Machine-learning estimates, not calculations

Formula & Functional & Remark & W_sep [J/m^2] \\
\hline
MgB2 (10-11)/LuPO4 (100) & surrogate r2SCAN+rVV10 & this method failed a lab check: work of separation & 0.9 \\
InBi (001)/MnGa (001) & surrogate r2SCAN+rVV10 & - & 1.7 \\
Pm-3m Ti3AlC(111) on Pm-3m HoHg(110) & surrogate r2SCAN+rVV10 & - & 2.9 \\
Ni2Si (100)/Ta5B6 (010) & surrogate r2SCAN+rVV10 & - & 5.1 \\
Pt2Si (101)/Li (100) & surrogate r2SCAN+rVV10 & - & 2.8 \\
Pb (111)/PtGeSe (010) & surrogate r2SCAN+rVV10 & this method failed a lab check: work of separation & 0.9 \\
NiAl (110)/Au (111) & surrogate r2SCAN+rVV10 & - & 2.8 \\
Fm-3m Ir(111) on Fm-3m Cu(100) & surrogate r2SCAN+rVV10 & - & 4.2 \\
P-3m1 TiSe2(0001) on Pm-3m CoAl(111) & surrogate r2SCAN+rVV10 & - & 1.9 \\
Ta (110) on top of Si-terminated La2SiO5 (010) & surrogate r2SCAN+rVV10 & this method failed a lab check: a work of adhesion's change between two substrates & 1.4 \\
CuAu3 (100)/LaBi (100) & surrogate r2SCAN+rVV10 & - & 1.8 \\
Ta2C (01-11)/KZnF3 (110) & surrogate r2SCAN+rVV10 & this method failed a lab check: work of separation & 1.3 \\
MgIn2S4 (100)/NaCl (100) & surrogate r2SCAN+rVV10 & - & 0.2 \\
Fm-3m HfN(100) on P-6m2 WN(10-12) & surrogate r2SCAN+rVV10 & - & 3 \\
CoAl (110)/HfS3 (001) & surrogate r2SCAN+rVV10 & this method failed a lab check: work of separation & 1.2 \\
Rh2P (110)/V3Sb (110) & surrogate r2SCAN+rVV10 & - & 4.8 \\
P63/mmc Zn(0001) on Cmcm InVO4(010) & surrogate r2SCAN+rVV10 & this method failed a lab check: work of separation & 0.8 \\
CuAlSe2 (110)/SrMoO4 (112) & surrogate r2SCAN+rVV10 & - & 0.6 \\
Ga (010) on top of CaMoO4 (001) & surrogate r2SCAN+rVV10 & this method failed a lab check: a work of adhesion's change between two substrates & 0.5 \\
FePd (101)/cubic CdS (111)A & surrogate r2SCAN+rVV10 & this method failed a lab check: work of separation & 1.5 \\
Pm-3m PdCu3(110) on P63/mmc Dy(0001) & surrogate r2SCAN+rVV10 & - & 3.7 \\
Ru4Si3 (001)/Y2MoO6 (010) & surrogate r2SCAN+rVV10 & this method failed a lab check: work of separation & 1.7 \\
Al (111)/LaCrO3 (110) & surrogate r2SCAN+rVV10 & this method failed a lab check: work of separation & 1.9 \\
NbIr (110)/CaMgC2O6 (10-14) & surrogate r2SCAN+rVV10 & this method failed a lab check: work of separation & 1.1 \\
Ti8C5 (01-12)/TaN (11-20) (P-62m) & surrogate r2SCAN+rVV10 & - & 3 \\
Rh (001) on top of TaSi2 (0001) & surrogate r2SCAN+rVV10 & this method has passed no lab check, and failed one on pairs that react & 5.5 \\
Co2MnSi (110)/LaSF (001) & surrogate r2SCAN+rVV10 & this method failed a lab check: work of separation & 1.3 \\
ilmenite-type CaSnO3 (01-12)/BaMgF4 (010) & surrogate r2SCAN+rVV10 & - & 0.9 \\
La (111) on top of TiB (210) & surrogate r2SCAN+rVV10 & this method has passed no lab check, and failed one on pairs that react & 2.7 \\
In (001)/GdGaO3 (100) & surrogate r2SCAN+rVV10 & this method failed a lab check: work of separation & 0.6 \\
R-3m YOF(0001) on Pnma GeSe(100) & surrogate r2SCAN+rVV10 & - & 0.3 \\
SrMoO4 (101)/InGaN2 (010) [wurtzite (10-10)] & surrogate r2SCAN+rVV10 & - & 0.9 \\